Task: estimate the ML-HSE result for LiTbVWO9 in Pbcm (remark: 4f levels left out).
Answer: estimated band gap 2.59 eV

Task: estimate the ML-SCAN result for Be4SiP4 in P-42m.
Answer: formation energy -0.29 eV/atom

Q: What does ML-r2SCAN+rVV10 give for orthorhombic V3B4 (001) deposited on tetragonal Cu2ZnSiTe4 (001) (remark: this method failed a lab check)?
A: The work of separation is 2.39 J/m².

Task: estimate the ML-r2SCAN+U result for MgCoAs2O7 in C2.
Answer: hole mass 15.9 m_e